Rough figures, taken from calculations and perturbed at random.

The entry for W migration by the vacancy mechanism in Ni (Fm-3m, fcc, on Ni's site, paired with a vacancy of Ni) records the approximate r2SCAN 3D migration barrier as about 1.78 eV.
Here the lowest calculated energy vs. the NN pair (charge +2, separation 4.21 Å) for Ga at the Mg position adjacent to Sc at the Mg position (Ga_Mg–Sc_Mg) in MgO (magnesium oxide) (Fm3̄m) is given by approximate r2SCAN as 0.11 eV.
Property: interfacial segregation energy relative to bulk Si₀.₅Ge₀.₅; system: the Si₀.₅Ge₀.₅/Si(110) heterojunction with Tl on an interfacial Ge or Si site (1.19×10¹⁴ cm⁻²) (remark: the alloy is an ordered stand-in); approximate r2SCAN value: 0.00 eV.
Turning to diffusion of the Zn_Nb-V_Nb complex in bcc niobium, the approximate r2SCAN activation energy for diffusion amounts to 3.1 eV.
Based on approximate HSE06 + SOC, the conduction band offset (AlAs₀.₂₅Sb₀.₇₅ relative to In₀.₂₅Ga₀.₇₅Sb) for the interface of In₀.₂₅Ga₀.₇₅Sb with AlAs₀.₂₅Sb₀.₇₅ on GaSb(110) is estimated at 0.60 eV.
Here the 3D migration barrier for Bᵢ diffusion in 3C-silicon carbide (singly positive) (remark: The lowest form's or the saddle's largest moves, in the smaller cell and then in HSE06, add up to over 0.8 Å, so HSE06's value is less sure) is given by approximate r2SCAN as 0.80 eV.
Within the approximate r2SCAN approximation, the segregation energy from bulk Ge for Pb in place of Ge or Si at the interface of Si0.5Ge0.5 on Ge(001) (1.55×10¹⁴ per cm²) (remark: the alloy is an ordered stand-in) takes the value -0.1 eV.
Approximate HSE06 | a substitutional Sb atom adjacent to an interstitial F atom (Sb_Si–Fᵢ) in diamond cubic silicon | binding energy Eb (neutral defects, positive if bound) | about 1.08 eV
The approximate HSE06 + SOC result for the E_seg relative to the bulk of Sb substituting for Ge in plane 4 (site 3, 1 Ge and 3 Si neighbors) at the a-Ti₀.₅₀(Si,Ge)0.50/Si₀.₅Ge₀.₅ interface, sample 2 is about -0.51 eV.
For reference, the approximate HSE06 + SOC valence band offset (Zn₀.₄₃₇₅Mg₀.₅₆₂₅Se relative to CdS₀.₈₁₂₅Se₀.₁₈₇₅) for the interface of Zn₀.₄₃₇₅Mg₀.₅₆₂₅Se with CdS₀.₈₁₂₅Se₀.₁₈₇₅ on InP(110) is 0.00 eV.
The predicted binding energy Eb (Hᵢ⁺ + Hᵢ⁺ → (Hᵢ-Hᵢ)²⁺, positive if bound) for an interstitial H atom adjacent to an interstitial H atom (Hᵢ–Hᵢ) in hexagonal boron nitride (remark: H_i–H_i(+2) is lower with its parts further apart), using approximate HSE06, is -0.9 eV.
Evaluating the partitioning energy (bulk Ge minus bulk Si) for Te replacing Ge or Si at the interface between Ge and the Si(001) substrate (1.69×10¹⁴ cm⁻²) with approximate HSE06 gives about 0.14 eV.
The entry for Ge at the La position adjacent to Si at the La position (Ge_La–Si_La) in hexagonal lanthana (P3̄m1) records the approximate HSE06 Ec − ε(0/2+) as 2.5 eV.
The value we adopt for the approximate HSE06 binding energy Eb (neutral defects, positive if bound) of C at the N position adjacent to Hf at the Al position (C_N–Hf_Al) in 2H-aluminum nitride is 4.0 eV.
In this work, the work of separation with slabs frozen at the interface geometry for Fe3Mo on amorphous Al2O3 (remark: a learned potential made the glass) at the approximate r2SCAN level is 1.72 J m⁻².
For the work of separation of a film of FePd(101) on Ta₂O₅(100) (remark: this method failed a lab check: work of separation), approximate r²SCAN+rVV10 yields about 1.69 J m⁻².
The approximate r2SCAN value of the ε(2−/0) − Ev for F on O's site next to Y on Zr's site in ZrSiO4 (I41/amd) (remark: the host may rearrange around F_O–Y_Zr(-2)) is about 4.47 eV.
Within approximate r2SCAN, the [0 1 0] migration barrier for Liᵢ diffusion in β-gallium(III) oxide (singly positive) comes to about 0.50 eV.
